Estimated by a model fitted to DFT

When Ca on Hf's site next to Si on O's site in monoclinic HfO2 (P21/c) is calculated with estimated HSE06, the binding energy (positive if they attract) (Ca_Hf(-2) + Si_O(-2) → Ca_Hf–Si_O(-4)) is -0.94 eV.